Surrogate-model predictions

Task: estimate the estimated r2SCAN result for C_O + V_O complex [-2] in ZrSiO4 (I41/amd) (zircon-type).
Answer: migration barrier 3.91 eV

Task: estimate the ML-HSE06 result for Cl on O's site next to interstitial Co in tetragonal SrTiO3.
Answer: binding energy at E_F = the conduction band's bottom -0.05 eV